Surrogate-model predictions for possibly hypothetical materials (not calculations):

| Compound | Space group | Case | Method | CBM depth below vacuum [eV] |
|---|---|---|---|---|
| cadmium magnesium selenide CdMgSe₂ | Cm | (301̄) surface, from the bulk band edges | ML-DFT-HSE06 | 4.07 |